# Surrogate-model predictions for possibly hypothetical materials

ML-r2SCANh predicts that MgAl₄As₄S in R3m, rhombohedral (remark: without LO-TO splitting) has an ω_max(Γ) of 432 cm⁻¹.